Estimated by a model fitted to DFT

compound; theory; remark; result
Mo2C(101)/LaH2(111) junction; estimated r²SCAN+rVV10; -; interface separation energy 2.58 J/m^2
P63/mcm Sc5Si3(10-10) on Fm-3m Cu(111); estimated r²SCAN+rVV10; -; interface separation energy 3.13 J/m^2
TaC(100)/Nb3Si2(100) junction; estimated r²SCAN+rVV10; -; interface separation energy 3.12 J/m^2
YP(100)/TiN(100) junction; estimated r²SCAN+rVV10; -; interface separation energy 0.98 J/m^2
BaWO4(001)/rhombohedral CuAlO2(01-12) junction; estimated r²SCAN+rVV10; -; interface separation energy 0.96 J/m^2
Pnma Cr3C(001) on Pmc21 AlGaN2(110) [wurtzite (10-10)]; estimated r²SCAN+rVV10; this method failed a lab check: work of separation; interface separation energy 3.95 J/m^2
CeO2(111)/Sr3P4(010) junction; estimated r²SCAN+rVV10; -; interface separation energy 0.84 J/m^2
P63/mmc Ti(0001) on P63/mmc Pr(0001); estimated r²SCAN+rVV10; -; interface separation energy 2.76 J/m^2
Fe3Al2Si4(010)/CsAu(110) junction; estimated r²SCAN+rVV10; this method failed a lab check: work of separation; interface separation energy 1.34 J/m^2
RuO2(100)/Bi4Ge3O12(110) junction; estimated r²SCAN+rVV10; this method failed a lab check: work of separation; interface separation energy 1.2 J/m^2
HfB2(10-11)/Ta2C(01-11) junction; estimated r²SCAN+rVV10; -; interface separation energy 4.05 J/m^2
CoAl(110)/O-terminated delafossite-structured PtCoO2(0001) interface; estimated r²SCAN+rVV10; this method has passed no lab check, and failed one on pairs that react; work of interfacial separation per unit area 3.74 J/m^2